| Formula | Space group | Theory | Remark | Highest-frequency Γ mode without LO–TO splitting [cm-1] |
|---|---|---|---|---|
| Al4PoSr2Te7 | C2, no. 5 | ML-r2SCAN+rVV10 | without LO-TO splitting | 360 |
| Ce3GaMnS7 | Pm, no. 6 | ML-HSEsol | without LO-TO splitting | 390 |